{"compound": "AgMg(110)/MoN(10−10)", "method": "ML-r2SCAN+rVV10", "spacing [Å]": 1.89}
{"compound": "Pt(001)/MoO2(100)", "method": "ML-r2SCAN+rVV10", "spacing [Å]": 1.79}
{"compound": "Sb(0001)/KBr(110)", "method": "ML-r2SCAN+rVV10", "spacing [Å]": 3.37}
{"compound": "Rh(001)/ReO3(110)", "method": "ML-r2SCAN+rVV10", "spacing [Å]": 1.43}
{"compound": "Cu3Au(111)/WO3(001)", "method": "ML-r2SCAN+rVV10", "spacing [Å]": 1.68}
{"compound": "Pd(111)/VB(111)", "method": "ML-r2SCAN+rVV10", "spacing [Å]": 1.73}
{"compound": "Zn(0001)/CdF2(111)", "method": "ML-r2SCAN+rVV10", "spacing [Å]": 2.43}
{"compound": "TiAl(101)/Pt-terminated PtCoO2(0001)", "method": "ML-r2SCAN+rVV10", "spacing [Å]": 2.03}
{"compound": "Cu(001)/Mo2N(101)", "method": "ML-r2SCAN+rVV10", "spacing [Å]": 1.62}
{"compound": "Zn(0001)/Al-terminated LiAlO2(101)", "method": "ML-r2SCAN+rVV10", "spacing [Å]": 1.85}
{"compound": "Al(001)/C-terminated MoC(0001)", "method": "ML-r2SCAN+rVV10", "spacing [Å]": 1.24}
{"compound": "Ag(111) on NiSi(111) (MnP structure)", "method": "ML-r2SCAN+rVV10", "spacing [Å]": 1.89}